Estimated by a model fitted to DFT

surrogate HSE06 gives one B atom in place of a host C atom and the N_i defect side by side in 4H-SiC (remark: shallow levels aren't counted) a distance of the +2/+1 level below the conduction band of 2.15 eV.